Recall: the ML-estimated C44 of Ga2Al2SrP2S12 is 20 gigapascals.
Recall: the ML-estimated C44 of the Fe-Ni compound Fe0.22Ni0.78 (#225) is 110 gigapascals.
Recall: the ML-estimated C44 of the cesium iron chloride CsFe2Cl5 is 7.2 gigapascals.